Machine-learning estimates, not calculations

At the ML-estimated HSE06 level, migration of the Fe_Ga–Vac_Ga pair in AsGa [F-43m] (zinc-blende, -4 charge state) shows a migration barrier of 1.98 eV. At the ML-predicted r2SCAN level, migration of the Y_B–Vac_B pair in AsB [F-43m] (zinc-blende, -1 charge state) shows a migration barrier of 3.93 eV. At the surrogate HSE06 level, C migration by the vacancy mechanism in GeO2 [P42/mnm] (rutile, on O's site, paired with a vacancy of O, charge -2) shows a migration barrier of 3.65 eV. At the ML-estimated r2SCAN level, Cl diffusing interstitially in MgO [Fm-3m] (rock-salt, +1 charge state) shows a migration barrier of 1.47 eV. According to ML-estimated r2SCAN, W diffusing interstitially in F3Y [Pnma] (orthorhombic, +3 charge state) has a migration barrier of 2.07 eV. According to estimated r2SCAN, As migration by the interstitial mechanism in ZrO2 [P21/c] (monoclinic, charge +3) has a migration barrier of 3.07 eV. According to ML-predicted r2SCAN, In diffusing interstitially in CdTe [F-43m] (zinc-blende, +3 charge state) has a migration barrier of 1.01 eV. At the surrogate r2SCAN level, K diffusing interstitially in OSn [P4/nmm] (tetragonal, +1 charge state) shows a migration barrier of 0.58 eV. At the surrogate r2SCAN level, Ti diffusing interstitially in SZn [F-43m] (zinc-blende, neutral) shows a migration barrier of 1.2 eV. At the surrogate r2SCAN level, Al diffusing interstitially in Cu2O [Pn-3m] (cuprite, +3 charge state) shows a migration barrier of 0.74 eV. At the ML-predicted r2SCAN level, Ca migration by the interstitial mechanism in BN [F-43m] (zinc-blende, charge +2) shows a migration barrier of 2.01 eV. At the ML-estimated r2SCAN level, Hf diffusing interstitially in SeZn [F-43m] (zinc-blende, +2 charge state) shows a migration barrier of 1.26 eV. According to estimated r2SCAN, B diffusing interstitially in HfO2 [Pca2_1] (polar orthorhombic, -3 charge state) has a migration barrier of 1.35 eV. According to ML-estimated r2SCAN, migration of the Cl_C–Vac_C pair in CSi [F-43m] (3C, neutral) has a migration barrier of 3.86 eV. At the ML-predicted r2SCAN level, N diffusing interstitially in FOY [R-3m] (rhombohedral, -1 charge state) shows a migration barrier of 1.49 eV. At the estimated r2SCAN level, Zr migration by the interstitial mechanism in GaN [P63mc] (wurtzite, charge +3) shows a migration barrier of 1.64 eV. According to surrogate r2SCAN, migration of the Se_O–Vac_O pair in La2O3 [P-3m1] (hexagonal, neutral) has a migration barrier of 2.93 eV. According to estimated HSE06, Te diffusing interstitially in O3Sc2 [Ia-3] (bixbyite, +2 charge state) has a migration barrier of 1.59 eV. At the estimated HSE06 level, migration of the I_C–Vac_C pair in C [Fd-3m] (diamond-cubic, -1 charge state) shows a migration barrier of 10.32 eV. At the estimated r2SCAN level, As diffusing interstitially in AlN [P6_3mc] (wurtzite, +3 charge state) shows a migration barrier of 1.6 eV. At the ML-r2SCAN level, Fe diffusing interstitially in AlLaO3 [R-3c] (rhombohedral, +3 charge state) shows a migration barrier of 1.6 eV. According to ML-predicted r2SCAN, C diffusing interstitially in Si [Fd-3m] (diamond-cubic, -2 charge state) has a migration barrier of 0.62 eV. According to ML-predicted HSE06, As migration by the interstitial mechanism in Al2O3 [R-3c] (corundum, charge +1) has a migration barrier of 2.18 eV. According to ML-predicted r2SCAN, migration of the Na_Ti–Vac_Ti pair in CTi [Fm-3m] (rock-salt) has a migration barrier of 4.77 eV. At the surrogate HSE06 level, migration of the Sn_Zn–Vac_Zn pair in TeZn [F-43m] (zinc-blende, -2 charge state) shows a migration barrier of 1.6 eV. According to ML-estimated r2SCAN, Sb diffusing interstitially in CaF2 [Fm-3m] (fluorite-type, -1 charge state) has a migration barrier of 0.8 eV. At the ML-estimated HSE06 level, K migration by the interstitial mechanism in Ge [Fd-3m] (diamond-cubic, charge +1) shows a migration barrier of 1.33 eV. At the ML-estimated r2SCAN level, migration of the La_Ta–Vac_Ta pair in NTa [P-6m2] (WC-type) shows a migration barrier of 4.21 eV. At the estimated HSE06 level, W diffusing interstitially in LiO3Ta [R3c] (rhombohedral, neutral) shows a migration barrier of 1.79 eV. At the estimated r2SCAN level, Ca diffusing interstitially in ordered Hf0.5Zr0.5O2 [Pc] (ordered ferroelectric, +2 charge state) shows a migration barrier of 2.1 eV. At the ML-predicted HSE06 level, Co diffusing interstitially in O3Y2 [Ia-3] (bixbyite, neutral) shows a migration barrier of 0.72 eV. At the ML-r2SCAN level, Zr migration by the interstitial mechanism in BeO [P63mc] (wurtzite, charge +4) shows a migration barrier of 2.67 eV.